Estimated by a model fitted to DFT

CsCl-type HoMg(100)/hexagonal MoC(11-20) interface
functional: ML-estimated r2SCAN+rVV10
work of separation: 3.5 J/m²

rhombohedral RbTmO2(10-14)/monoclinic HfSe3(10-1) interface
functional: ML-estimated r2SCAN+rVV10
work of separation: 0.6 J/m²

orthorhombic SrN6(001)/tetragonal LaOBr(001) interface
functional: ML-estimated r2SCAN+rVV10
work of separation: 0.3 J/m²

In(101) on Nb2C(01−11) (anti-CdI2 structure)
functional: ML-estimated r2SCAN+rVV10
remark: this method has passed no lab check, and failed one on pairs that react
work of separation: 2.4 J/m²

tetragonal InPS4(100)/orthorhombic SiSe2(110) interface
functional: ML-estimated r2SCAN+rVV10
work of separation: 0.2 J/m²

hexagonal PtSn(10-10)/tetragonal TiAl(110) interface
functional: ML-estimated r2SCAN+rVV10
work of separation: 2.5 J/m²

hexagonal MoP(10-11)/tetragonal BaTiO3(100) interface
functional: ML-estimated r2SCAN+rVV10
remark: this method failed a lab check: work of separation
work of separation: 1.9 J/m²

cubic SrMg(100)/orthorhombic Nb2B3(010) interface
functional: ML-estimated r2SCAN+rVV10
work of separation: 2.4 J/m²

cubic LaSn3(100)/tetragonal Ta4N5(001) interface
functional: ML-estimated r2SCAN+rVV10
work of separation: 2 J/m²

tetragonal TiH2(112)/tetragonal CdSnAs2(101) interface
functional: ML-estimated r2SCAN+rVV10
remark: this method failed a lab check: work of separation
work of separation: 1 J/m²

Cmcm TiSi2(021) on Fm-3m Ir(111)
functional: ML-estimated r2SCAN+rVV10
work of separation: 4.6 J/m²

cubic Ir(110)/cubic ScPt3(100) interface
functional: ML-estimated r2SCAN+rVV10
work of separation: 4.7 J/m²

hexagonal HfB2(0001)/cubic TaN(100) interface
functional: ML-estimated r2SCAN+rVV10
work of separation: 4.1 J/m²

orthorhombic perovskite-type LaGaO3(100)–Tl(0001) interface
functional: ML-estimated r2SCAN+rVV10
remark: this method failed a lab check: a work of adhesion's change between two substrates
work of separation: 0.6 J/m²

orthorhombic perovskite-type CaTiO3(100)–Ta(110) interface
functional: ML-estimated r2SCAN+rVV10
remark: this method failed a lab check: a work of adhesion's change between two substrates
work of separation: 2.1 J/m²

tetragonal CuAu(001)/trirutile MgSb2O6(100) interface
functional: ML-estimated r2SCAN+rVV10
remark: this method failed a lab check: work of separation
work of separation: 1.9 J/m²

P63/mmc Tc(10-10) on P-421c Pd4S(100)
functional: ML-estimated r2SCAN+rVV10
work of separation: 4.1 J/m²

body-centered cubic Nb(110)/vacancy-ordered double perovskite Cs2ZrCl6(100) interface
functional: ML-estimated r2SCAN+rVV10
remark: this method failed a lab check: work of separation
work of separation: 0.3 J/m²

cubic ZrB12(100)/B1 CdO(100) interface
functional: ML-estimated r2SCAN+rVV10
remark: this method failed a lab check: work of separation
work of separation: 1.8 J/m²

C2/c Cu6Sn5(110) on P6/mmm YCo5(0001)
functional: ML-estimated r2SCAN+rVV10
work of separation: 3.2 J/m²

monoclinic Pb2O3(10-1)/hexagonal InGaO3(0001) interface
functional: ML-estimated r2SCAN+rVV10
work of separation: 1.2 J/m²

P63/mmc Co(10-10) on Pm-3m SrHg(110)
functional: ML-estimated r2SCAN+rVV10
work of separation: 2.5 J/m²

cubic Nb3Sn(100)/cubic HfN(100) interface
functional: ML-estimated r2SCAN+rVV10
work of separation: 2.9 J/m²

I4/mcm Ta2B(001) on Cmcm V2B3(010)
functional: ML-estimated r2SCAN+rVV10
work of separation: 6.2 J/m²